Machine-learning estimates, not calculations

We ran estimated HSE06 on molybdenum substituting for hafnium paired with zirconium at a hafnium site in HfO2 (Pca21) and found that its pair binding energy (Mo_Hf(-4) + Zr_Hf(0) → Mo_Hf–Zr_Hf(-4)) is 0.15 eV.

When substitutional B on the Si sublattice next to Nb on the Si site in hafnon, HfSiO4 is calculated with ML-predicted HSE06, the reaction energy gain for B_Si(-1) + Nb_Si(+1) → B_Si–Nb_Si(0) is 0.56 eV.

When a nearest-neighbor pair of a Fe_i interstitial and Fe replacing a Zn atom in wurtzite ZnO is calculated with ML-HSE06 (remark: shallow levels aren't counted), the ε(+3/+2) − E_V is 0.45 eV.

We ran ML-predicted HSE06 on the 1NN complex of substitutional Ge on the Ga site with interstitial H in cubic GaSb and found that its binding energy when E_F lies at the conduction band's bottom is 0.61 eV.

We ran ML-predicted HSE06 on a single F interstitial next to substitutional Te on the Se site in zinc-blende ZnSe and found that its fixed-charge binding energy (q = +1) is 0.8 eV.

We ran surrogate HSE06 on As substituting for N and a single Co interstitial side by side in wurtzite GaN (remark: shallow levels aren't counted) and found that its +3/+2 thermodynamic level (from VBM) is 0.44 eV.

When the nearest-neighbour pair of substitutional Li on the Al site and one N atom in place of a host O atom in alpha-Al2O3 is calculated with ML-estimated HSE06, the reaction energy gain for Li_Al(-2) + N_O(0) → Li_Al–N_O(-2) is 0.11 eV.

When C on the Ge site next to Ga substituting for Ge in rutile GeO2 is calculated with ML-HSE06 (remark: shallow levels aren't counted), the 0/-1 level relative to the VBM is 0.77 eV.

We ran ML-estimated HSE06 on the Mn_In-O_P pair in zinc-blende InP (remark: shallow levels aren't counted) and found that its +1/0 level, VBM-referenced is 0.21 eV.

When a Ca_Ga substitution paired with sodium replacing a gallium atom in InGaZnO4 (P2/m) (an ordered alloy) is calculated with surrogate HSE06 (remark: shallow levels aren't counted), the ε(-2/-3) − E_V is 1.66 eV.

We ran ML-predicted HSE06 on Ta on the Ge sublattice as a nearest neighbour of an extra Li atom between lattice sites in germanium (remark: shallow levels aren't counted) and found that its +2/0 level, VBM-referenced is 0.63 eV.

We ran ML-estimated HSE06 on the Ta_Zr-Ti_Hf complex in HfZrO4 (Pc) (an ordered alloy) and found that its pair binding energy at total charge +2 is 0.01 eV.

When Se on the C sublattice next to Be occupying one Si site in zinc-blende SiC is calculated with ML-HSE06, the stabilization energy of the pair in Be_Si(-2) + Se_C(+2) → Be_Si–Se_C(0) is 3.15 eV.

When the Cu_Ga-Na_Ga pair in β-Ga2O3 is calculated with ML-HSE06, the reaction energy gain for Cu_Ga(0) + Na_Ga(-1) → Cu_Ga–Na_Ga(-1) is 0.72 eV.

When the Mg_Sn substitutional defect adjacent to Si on the O sublattice in litharge-type SnO is calculated with estimated HSE06 (remark: shallow levels aren't counted), the location of ε(+4/+2) above the valence band edge is 0.25 eV.

When vanadium diffusing interstitially in ordered zincblende Si0.5Ge0.5 (triply positive) is calculated with estimated r²SCAN, the migration barrier is 1.29 eV.